Within ML-r2SCAN + spin-orbit coupling, Al3 O16 Re2 Sc3 [Cc] is found to have a valence spin splitting of 1.16 meV.
Within ML-r2SCAN + spin-orbit coupling, Ag2 Ge1 S3 [Cmc2_1] is found to have a valence spin splitting of 6.07 meV.
Al2 Ca3 Ga1 Ge3 K1 O14 [P1] was studied in ML-r2SCAN + spin-orbit coupling, where its valence spin splitting equals 0.09 meV.
Cd3 Hg1 In8 Se16 [P-4m2] was studied in ML-r2SCAN + spin-orbit coupling, where its valence spin splitting equals 0.03 meV.
Within ML-r2SCAN + spin-orbit coupling, BaCHF2 [P-3] is found to have a valence spin splitting of 0.00 meV.
Within ML-r2SCAN + spin-orbit coupling, PbRu(PO4)2 [C2/m] is found to have a valence spin splitting of 0.00 meV.
Within ML-r2SCAN + spin-orbit coupling, Se5 Sn1 Sr2 [P2_12_12] is found to have a valence spin splitting of 7.92 meV.
Ba1 Ca2 Li4 Sb4 Sr1 [P4/mmm] was studied in ML-r2SCAN + spin-orbit coupling, where its valence spin splitting equals 0.00 meV.
Br6 Ca3 Cl3 I1 Sr2 [P6_3/mmc] was studied in ML-r2SCAN + spin-orbit coupling, where its valence spin splitting equals 0.00 meV.
As1 In2 O5 [P-1] was studied in ML-r2SCAN + spin-orbit coupling, where its valence spin splitting equals 0.00 meV.
Ca5 O22 Ra3 Sn7 [C2] was studied in ML-r2SCAN + spin-orbit coupling, where its valence spin splitting equals 0.03 meV.
Within ML-r2SCAN + spin-orbit coupling, Sr(BF4)2 [P-3m1] is found to have a valence spin splitting of 0.00 meV.
TlAlMo2O8 [P-3m1] was studied in ML-r2SCAN + spin-orbit coupling, where its valence spin splitting equals 0.00 meV.
Within ML-r2SCAN + spin-orbit coupling, F6 Pd1 Sr1 [R-3] is found to have a valence spin splitting of 0.00 meV.
Within ML-r2SCAN + spin-orbit coupling, As2 O7 Rb2 Zn1 [P-1] is found to have a valence spin splitting of 0.00 meV.
K2 O9 Te3 Y1 [P-1] was studied in ML-r2SCAN + spin-orbit coupling, where its valence spin splitting equals 0.00 meV.